ML-r2SCAN with HSE06 band edges predicts that In incorporated on the Sn sublattice (In_Sn) in SnTiO4 in Cm (remark: further charges may be stable) has a transition level ε(0/+) measured from the VBM of 0.36 eV.